Output of a DFT surrogate for possibly hypothetical materials

We ran ML-r2SCAN on Ti3Fe4Sb3 (Imm2) and found that its bulk modulus is 112 GPa. We ran ML-r2SCAN on BaSr3Sn2 (Pmc2_1) and found that its bulk modulus is 26.0 GPa. When Ni4PdPt (P31m) is calculated with ML-r2SCAN, the bulk modulus is 208 GPa. When Ba3Rb12Ag (P4/mmm) is calculated with ML-r2SCAN, the bulk modulus is 8.0 GPa. We ran ML-r2SCAN on GeNb3S6 (P6_3/mcm) and found that its bulk modulus is 72 GPa. When LiCa2CoMn2O8 (P4_32_12) is calculated with ML-r2SCAN+U, the bulk modulus is 143 GPa. When Cs6Li3Ta2SbTe8Se4 (P-1) is calculated with ML-r2SCAN+rVV10, the bulk modulus is 13.5 GPa. We ran ML-r2SCAN on HgAl6Ge2F27 (R32) and found that its bulk modulus is 48.5 GPa. When NH4CaCl3 (Pmc2_1) is calculated with ML-r2SCAN, the bulk modulus is 24.9 GPa. We ran ML-r2SCAN on CaNiRuAs2 (I-4m2) and found that its bulk modulus is 89 GPa. When PdO2 (Pbcn) is calculated with ML-PBEsol, the bulk modulus is 221 GPa. We ran ML-r2SCAN on Ag48PbS23 (Amm2) and found that its bulk modulus is 50.0 GPa.